Machine-learning estimates, not calculations

zinc blende GaP [#216], nearest-neighbor Cd_Ga–Ca_Ga pair by ML-HSE => binding energy E_b (Ca_Ga¹⁻ + Cd_Ga¹⁻ -> (Ca_Ga–Cd_Ga)²⁻, energy released on pairing) -0.38 eV
zinc blende GaAs [#216], diffusion of interstitial rhenium, q=+3 by estimated HSE => migration barrier 1.49 eV
low quartz (SiO₂), nearest-neighbor Zr_Si–Ba_Si pair by ML-predicted HSE (remark: shallow levels aren't counted) => trap level E_t − E_v (1-/0) 2.98 eV
m-HfO₂, nearest-neighbor C_O–Ag_Hf pair by estimated HSE (remark: shallow levels aren't counted) => trap depth E_c − E_t (3-/2-) 1.67 eV
wurtzite AlN [#186], diffusion of interstitial manganese, q=0 by estimated r²SCAN => migration barrier 1.23 eV
diamond cubic Si [Fd-3m], Se on Si's site next to interstitial Cr by ML-estimated HSE => binding energy E_b (Fermi energy at mid-gap, energy released on pairing) 0.54 eV
Si2N2O [Cmc21], vacancy of O next to interstitial H by surrogate HSE => binding energy E_b (V_O⁰ + Hᵢ⁰ -> (V_O–Hᵢ)⁰, energy released on pairing) 1.76 eV
4H-SiC [P63mc], P on Si's site next to interstitial Fe by ML-HSE (remark: shallow levels aren't counted) => trap level E_t − E_v (0/1+) 3.08 eV